Crystal	Space group	System	Method	Result
portlandite hydrated lime	-	neutral vacancy on the H sublattice (V_H), in the hydrogen-rich limit	ML-r²SCAN+rVV10	Δμ_tot 0.94 Bohr magnetons
K₃NaZn₂H₈	P3̄m1	-	ML-r²SCAN shifted to the HSE06 gap	Abbe's number 26.8
CsLa₂NS₂	P3̄m1	-	ML-r2SCAN	average volume per atom 27.2 Å³/atom
Mn₄Co₁₆C₂N	Fm3̄m	-	ML-r2SCAN	spin polarization ratio at the Fermi energy (absolute value) 49.3 %